A fitted model's guesses for known or invented materials (not simulated directly).

Crystal	Symmetry	Case	Theory	Ionization potential [eV]
K2Na2CdP2	R-3m	(01-15) surface	ML-r²SCAN	2.75
tetragonal K2Sn6Ge3Te12 (111)	P-42m, #111	-	ML-r2SCAN+rVV10	4.49
tetragonal ZnY2Se4 (110)	I-4, #82	-	ML-r²SCAN	5.98
Bi2GdScO6	P-1	(001) surface	ML-r²SCAN	4.91